Crystal; Symmetry; Functional; Solar absorptivity of the opaque material [%]
LaIrPd; P-62m; ML-r²SCAN; 44.4
Ba4MgN; C2/m; ML-r2SCAN+rVV10; 57.1
Ho3Tl5; Cmcm; ML-r²SCAN; 36.0
Y6SnGe2S3; C2/m; ML-r2SCAN+rVV10; 58.9
VTa2Mo; F-43m; ML-r²SCAN; 36.5
Y2SiSe; R-3m; ML-r²SCAN; 61.0
Hf5Mn4In; Ibam; ML-r²SCAN; 43.9
Mg4IrGe; C2/c; ML-r²SCAN; 43.7
CuY6S5; C2/m; ML-r²SCAN; 44.8
NiPtSb; P21/m; ML-r²SCAN; 41.3
In8Sn9Sb3Pd4; C2/m; ML-r²SCAN; 25.1
Na2Hf3Zr9Ni8P9; P2/c; ML-r²SCAN; 49.2
Sr3Ga6BIr2Pt6; Immm; ML-r²SCAN; 41.5
Pd2Au3In; Fddd; ML-r²SCAN; 30.6
Cs4IrH6; R-3c; ML-r2SCAN+rVV10; 80.0
ScV2Ge3; Cmcm; ML-r²SCAN; 47.8